Machine-learning estimates, not calculations

At the ML-DFT (r2SCAN) level, Co migration by the interstitial mechanism in ZrO2 (P21/c) (monoclinic, charge +3) shows a migration barrier of 3.42 eV. At the surrogate hybrid DFT (HSE06) level, Re on Ga's site next to interstitial N in wurtzite GaN (P63mc) (remark: shallow levels aren't counted) shows a (-/0) defect level below the bottom of the conduction band of 0.29 eV. At the ML-hybrid DFT (HSE06) level, titanium at the aluminum position complexed with sulfur at the oxygen position in α-Al2O3 (R-3c) shows an E_b for S_O× + Ti_Al′ → (S_O-Ti_Al)′ (energy released on pairing) of 0.35 eV. At the estimated hybrid DFT (HSE06) level, Sn on Hf's site next to interstitial vanadium (V, which isn't a vacancy) in monoclinic HfO2 (P21/c) shows an E_b for neutral defects (energy released on pairing) of 0.51 eV.